A machine-learned model estimated all of the following values to approximate the stated functional; they are not calculations or measurements. Some random noise has been added.

Going by surrogate HSE06, the binding energy (positive if they attract) (between neutral defects) for the Si–Al complex (Si_O–Al_Sn) in tetragonal SnO should be 0.0 eV.
Surrogate HSE06 binding energy (positive if they attract) (between neutral defects) for a defect pair of Br at the N position and P at the N position in alpha-gallium(III) nitride: about 0.8 eV.
If you need the best-site segregation energy (interface minus semiconductor interior) for substitutional Ga at the Si (110) face beneath a layer of Ag (remark: an idealized interface), surrogate r²SCAN gives -0.5 eV.
When Sb (0001)/W2C (111) with H at 1.80 monolayer coverage between film and substrate (remark: this method has passed no lab check, and failed one on pairs that react) is treated with surrogate r²SCAN+rVV10, the relaxed separation energy per unit area is 0.4 J m⁻².
Turning to the Nb_i defect at the interface that Si (100) forms with Zr2Ag (remark: an idealized interface), the surrogate r²SCAN segregation energy (best interface site versus semiconductor bulk, negative values favour pile-up) amounts to -2.0 eV.
This section concerns an extra Mo atom between lattice sites at the junction of HfGe and Si (100) (remark: an idealized interface), whose best-site segregation energy (interface minus semiconductor interior) in surrogate r²SCAN is -3.9 eV.
In surrogate HSE06, the binding energy Eb (neutral pair from neutral constituents, energy cost of separating the pair) associated with Sb on O's site next to interstitial F in ceria (CeO2) (Fm-3m) is 2.91 eV.
For the segregation energy (minimum dopant energy over interface sites minus its energy within the semiconductor) for the Be_Si substitutional defect at the ScRh3 (relaxed from COD 2310176)/SiGe (100) interface (remark: an idealized interface), the surrogate r²SCAN value is about -0.3 eV.
Question: For the (Pt_i + Va_O) complex in monoclinic InGaZnO4 (P2/m, ordered mixed crystal), what is the binding energy E_b (neutral defects, energy released on pairing) in surrogate HSE06? Answer: about 2.2 eV.
For a system consisting of the N interstitial neighboring a substitutional Mo impurity in Ge, the surrogate HSE06 binding energy (positive if they attract) (between neutral defects) is 2.4 eV.
